# Values estimated by a neural network for possibly hypothetical materials (not first-principles results)

Im-3m Na(110) on Pnma YAlO3(001) by ML-r2SCAN+rVV10 with HSE06 band edges (remark: this method failed a lab check) => Ec − EF at the interface 2.77 eV
Pm-3m NbIr3(100) on Amm2 BaTiO3(010) by ML-r2SCAN+rVV10 with HSE06 band edges (remark: this method failed a lab check) => Ec − EF at the interface 0.21 eV
cubic RuAl (111)/monoclinic As₂Se₃ (010) by ML-r2SCAN+rVV10 with HSE06 band edges (remark: this method failed a lab check) => Ec − EF at the interface 1.15 eV
tetragonal CoPt (001)/cubic Si (100) by ML-r2SCAN+rVV10 with HSE06 band edges (remark: this method failed a lab check) => Ec − EF at the interface 0.62 eV
P4/mmm MnPt(101) on Fm-3m CaO(100) by ML-r2SCAN+rVV10 with HSE06 band edges (remark: this method failed a lab check) => Ec − EF at the interface 2.46 eV
Pm-3m ZrRu(110) on Cmcm Ta3P5(001) by ML-r2SCAN+rVV10 with HSE06 band edges (remark: this method failed a lab check) => Ec − EF at the interface 0.25 eV
cubic PrCd (100)/Ca₃GaN₃ (0001) (P6₃/m) by ML-r2SCAN+rVV10 with HSE06 band edges (remark: this method failed a lab check; 4f levels left out) => Ec − EF at the interface -0.31 eV
Fd-3m TiW(100) [bcc (100)] on Pnnm RuAs2(101) by ML-r2SCAN+rVV10 with HSE06 band edges (remark: this method failed a lab check) => Ec − EF at the interface 0.46 eV
hexagonal Ti₂GaN (0001)/cubic HoAuSn (110) by ML-r2SCAN+rVV10 with HSE06 band edges (remark: this method failed a lab check; 4f levels left out) => Ec − EF at the interface 0.10 eV
cubic MgAu (110)/cubic NaCl (100), lattice match 3 by ML-r2SCAN+rVV10 with HSE06 band edges (remark: this method failed a lab check) => Ec − EF at the interface 2.24 eV
Fm-3m Pd(110) on P4/nbm BaAl2Te4(100) by ML-r2SCAN+rVV10 with HSE06 band edges (remark: this method failed a lab check) => Ec − EF at the interface 0.79 eV
hexagonal Hf₂S (0001)/monoclinic ScAl₃N₄ (010) [wurtzite (11-20)] by ML-r2SCAN+rVV10 with HSE06 band edges (remark: this method failed a lab check) => Ec − EF at the interface 1.77 eV
cubic TbAs (100)/tetragonal InGaP₂ (100) [zincblende (110)] by ML-r2SCAN+rVV10 with HSE06 band edges (remark: this method failed a lab check; 4f levels left out) => Ec − EF at the interface 0.99 eV
cubic CuS₂ (100)/orthorhombic In₄Se₃ (010) by ML-r2SCAN+rVV10 with HSE06 band edges (remark: this method failed a lab check) => Ec − EF at the interface 0.63 eV
orthorhombic MoP₂ (010)/cubic Mg₂GeO₄ (110) by ML-r2SCAN+rVV10 with HSE06 band edges (remark: this method failed a lab check) => Ec − EF at the interface 1.47 eV
cubic ThRh₃ (100)/hexagonal Ba₄Ta₂O₉ (0001) by ML-r2SCAN+rVV10 with HSE06 band edges (remark: this method failed a lab check) => Ec − EF at the interface 2.08 eV
cubic V₃Ge (100)/trigonal Se (101̄0) by ML-r2SCAN+rVV10 with HSE06 band edges (remark: this method failed a lab check) => Ec − EF at the interface 1.23 eV
hexagonal AuSn (0001)/triclinic Nb₂Se₉ (001) by ML-r2SCAN+rVV10 with HSE06 band edges (remark: this method failed a lab check) => Ec − EF at the interface 0.74 eV
cubic TaC (100)/tetragonal Sr₂TiO₄ (001) by ML-r2SCAN+rVV10 with HSE06 band edges (remark: this method failed a lab check) => Ec − EF at the interface 0.13 eV
Pnma SrRuO3(010) on Cmce Ta3I7(001) by ML-r2SCAN+rVV10 with HSE06 band edges (remark: this method failed a lab check) => Ec − EF at the interface 0.35 eV
hexagonal Mg (0001)/tetragonal Si₃Ge (112) [diamond structure (110)] by ML-r2SCAN+rVV10 with HSE06 band edges (remark: this method failed a lab check) => Ec − EF at the interface 0.38 eV
orthorhombic NiB (010)/rhombohedral CaSnF₆ (011̄2) by ML-r2SCAN+rVV10 with HSE06 band edges (remark: this method failed a lab check) => Ec − EF at the interface 1.51 eV
cubic NbN (100)/trigonal SrMg₂As₂ (0001) by ML-r2SCAN+rVV10 with HSE06 band edges (remark: this method failed a lab check) => Ec − EF at the interface 0.58 eV
cubic Ca (100)/GeSe (010) (Cmcm) by ML-r2SCAN+rVV10 with HSE06 band edges (remark: this method failed a lab check) => Ec − EF at the interface 0.05 eV